Within ML-HSE06+D3, ZnGaPOF6 (P3) is found to have an estimated band-gap energy of 5.24 eV.
Within ML-r²SCAN, Sc3HfNi4 (I4/mmm) is found to have a formation energy from the elements of -0.46 eV atom⁻¹.
Within ML-r²SCAN+rVV10, Cs4Rb8Sn3Se3O6 (Cc) is found to have a formation energy from the elements of -1.43 eV atom⁻¹.
A (100) slab of PdGeS (P2_13) was studied in ML-r²SCAN, where its E_vac − EF equals 5.02 eV.
Within ML-r²SCAN+rVV10 with HSE06 band edges, cubic NbN(100) deposited on hexagonal SrCuAs(10-10) (remark: this method failed a lab check) is found to have an electron injection barrier of 0.47 eV.
a-La–B–Si–Ba–O–N (19.1 at.% La, 18.2 at.% B, 2.5 at.% Si, 1.7 at.% Ba, 50.3 at.% O and 8.2 at.% N) was studied in ML-r²SCAN with HSE06's shift (remark: a learned potential made the glass; this method failed a lab check), where its estimated optical band gap Eg from the Tauc plot equals 4.74 eV.
a ZrNi3/ZnO(10-10) stack was studied in ML-r²SCAN, where its interface energy E_int equals -0.32 J/m².
Within ML-r²SCAN+rVV10, amorphous Al31Ba26W23Ti20 oxide (remark: a learned potential made the glass) is found to have a formation energy per atom of -3.03 eV atom⁻¹.
LaInS3 (C2/m) was studied in ML-r²SCAN, where its me* equals 0.69 m_e.
Within ML-r²SCAN, a (102) slab of Ti5Ge4 (Pnma) is found to have an E_vac − EF of 4.20 eV.
Within ML-r²SCAN with HSE06 band edges, a Ta2Co/α-Ga2O3(0001) stack (remark: this method failed a lab check) is found to have an electron injection barrier of 0.08 eV.
the MgV/a-Al2O3 interface was studied in ML-r²SCAN (remark: a learned potential made the glass; this method failed a lab check), where its effective metal work function equals 3.41 eV.
Within ML-HSE06+SOC, the In0.3125Al0.6875As0.25Sb0.75/InAs interface (substrate: GaAs(001)) (remark: this method failed a lab check) is found to have a conduction band lineup (InAs measured from In0.3125Al0.6875As0.25Sb0.75) of -0.66 eV.
Within ML-r²SCAN, a (0001) slab of YCu3S3 (R-3) is found to have a surface energy of 0.36 J/m².
Within ML-r²SCAN, ZrPdCuSi2 (I-4m2) is found to have a direction-averaged coefficient of linear thermal expansion (CLTE) at 300 K of 10.0 ×10⁻⁶ K⁻¹.
Within ML-HSE, a-Si–Ta–Al–O (14.1 at.% Si, 11.1 at.% Ta, 7.5 at.% Al and 67.3 at.% O) (remark: a learned potential made the glass) is found to have an estimated band gap including tail states of 4.91 eV.
Within ML-r²SCAN, a-Si–Ca–O–N (36.3 at.% Si, 3.2 at.% Ca, 30.3 at.% O and 30.3 at.% N) (remark: a learned potential made the glass) is found to have an ε(0) of 7.02.
Within ML-r²SCAN+rVV10, a-Si–Al–Ti–Hf–O (25.6 at.% Si, 4.4 at.% Al, 2.7 at.% Ti, 1.4 at.% Hf and 65.9 at.% O) (remark: a learned potential made the glass) is found to have a modulus of elasticity of 69 GPa.
Rb2PbO3 (Pnma) (at 300 K) was studied in ML-r²SCAN, where its lattice thermal conductivity κl in the absence of isotopic disorder equals 1.13 W m⁻¹ K⁻¹.
Within ML-r²SCAN, the crystalline RuRe/a-HfO2 interface, with 7 interfacial O atoms per nm² (remark: a learned potential made the glass) is found to have a work of separation with slabs frozen at the interface geometry of 1.79 J/m².
Within ML-r²SCAN+rVV10 with HSE06 band edges, 1L-SnSe2 contacted by IrO2(110) (remark: this method failed a lab check) is found to have an electron injection barrier of 0.49 eV.
Sr3Zr7ScN9 (C2/m) was studied in ML-r²SCAN+rVV10, where its formation energy from the elements equals -1.67 eV atom⁻¹.
nickel dinitrate (Ni(NO3)2) (R-3) was studied in ML-HSE, where its estimated band-gap energy equals 4.71 eV.
lanthanum gallium oxide (LaGaO3) (Pnma) was studied in ML-r²SCAN, where its isotopically pure average lattice thermal conductivity at 300 K (r2SCAN, BTE) equals 5.0 W m⁻¹ K⁻¹.